Task: estimate the ML-HSE06 result for amorphous Si58Al32Ta10 oxynitride with 14% N (remark: a learned potential made the glass).
Answer: predicted gap with tail states 4.31 eV

Task: estimate the ML-HSE06 result for glassy Al0.44Y0.38La0.18O1.5 (remark: a learned potential made the glass).
Answer: predicted gap with tail states 5.17 eV

Q: What does ML-r²SCAN give for glassy SiO2-La2O3-MgO (18.5 mol% MgO and 15.6 mol% La2O3, balance SiO2) (remark: a learned potential made the glass)?
A: The predicted gap with tail states is 4.49 eV.

Task: estimate the ML-r²SCAN result for glassy Si0.54Al0.46OxNy (N/(N+O) = 0.28) (remark: a learned potential made the glass).
Answer: predicted gap with tail states 3.61 eV